Machine-learning estimates, not calculations

* orthorhombic disilicon dinitride oxide, Ru_i migration, q = +1: ML-predicted HSE06 migration barrier 0.67 eV